Every entry in this file is a machine-learned estimate of what the listed functional would return, not a calculated or measured result. Some random noise has been added.

In the case of substitutional bismuth at the interface that silicon(100) forms with a-Zr0.6Tm0.4O1.54N0.17 (remark: an idealized interface; a learned potential made the glass), the segregation energy (minimum dopant energy over interface sites minus its energy within the semiconductor) from ML-predicted r2SCAN meta-GGA is -1.05 eV.
The ML-predicted r2SCAN meta-GGA data give the dopant segregation energy (positive if the dopant prefers the semiconductor interior to every interface site) for Zr5Ge3 (Mn5Si3 type) on SiGe(110) with the In_Si substitutional defect at the interface (remark: an idealized interface) as -1.0 eV.
The ML-predicted r2SCAN meta-GGA data give the minimum segregation energy (interface minus semiconductor interior, at the most favourable site) for zinc at an interstitial site at the interface that silicon(111) forms with tungsten diboride (relaxed from COD 1510852) (remark: an idealized interface) as -2.0 eV.
With ML-predicted r2SCAN meta-GGA, the dopant segregation energy (best interface site relative to the semiconductor interior, negative if the interface is preferred) for an interface between a-Zn0.7Zr0.3O1.3 and silicon(100) containing interstitial hydrogen (remark: an idealized interface; a learned potential made the glass) is -1.0 eV.
